glassy Ge8P26Te33S33 (at.%); ML-r2SCAN+rVV10 (remark: a learned potential made the glass); formation energy per atom (E_form): -0.02 eV per atom
Mg2ZnTe2Se [P3m1]; ML-G0W0 with spin-orbit coupling; estimated energy band gap: 2.91 eV
Bi [R-3m], dilute Ni solute; ML-r2SCAN+rVV10; dissolution energy from the elemental solute: 1.80 eV
C9H11NO5 [No. 4], (102) face; an ML model of the study of adsorption in HSE06 (starting from r2SCAN's structures); DFT-HSE06 adsorption energy of atomic hydrogen: 0.37 eV